Neural-network predictions for materials that may not exist (not first-principles results):

ML-r2SCAN+rVV10 gives a-Si33Se53Te14 (remark: a learned potential made the glass) a Young's modulus of 13.4 GPa. ML-r2SCAN+rVV10 predicts that amorphous 60.9SnO2–19.9In2O3–14.9ZrO2–4.3Nb2O5 (mol%) (remark: a learned potential made the glass) has a Young's modulus of 120 GPa. ML-r2SCAN meta-GGA predicts that amorphous Zr47Fe37B10W6 (remark: a learned potential made the glass; the modulus is about 15% above a fully relaxed glass's) has a Young's modulus of 92 GPa. ML-r2SCAN+rVV10 predicts that amorphous 38.5B2O3–32.5Al2O3–29.1SiO2 (mol%) (remark: a learned potential made the glass) has a Young's modulus of 64 GPa. ML-r2SCAN+rVV10 predicts that amorphous As71Zn23Ga6 oxide (remark: a learned potential made the glass) has a Young's modulus of 52.3 GPa. ML-r2SCAN+rVV10 gives a-N55Si35Mo10 (2.818 g/cm3) (remark: a learned potential made the glass) a Young's modulus of 236 GPa. ML-r2SCAN+rVV10 gives amorphous 47WO3–45SnO2–8GeO2 (mol%) (remark: a learned potential made the glass) a Young's modulus of 62 GPa. ML-r2SCAN+rVV10 predicts that amorphous 80.4Y2O3–6.5Ta2O5–13.1CaO (mol%) (remark: a learned potential made the glass) has a Young's modulus of 109 GPa. ML-r2SCAN+rVV10 predicts that amorphous 64Sc2O3–36Li2O (mol%) (remark: a learned potential made the glass) has a Young's modulus of 114 GPa. ML-r2SCAN+rVV10 predicts that amorphous 68.1HfO2–27.2SiO2–4.7Ga2O3 (mol%) (remark: a learned potential made the glass) has a Young's modulus of 118 GPa. ML-r2SCAN+rVV10 predicts that a-Sb27In18Te43S12 (remark: a learned potential made the glass) has a Young's modulus of 24.6 GPa. ML-r2SCAN+rVV10 predicts that amorphous 63La2O3–37Ta2O5 (mol%) (remark: a learned potential made the glass) has a Young's modulus of 85 GPa.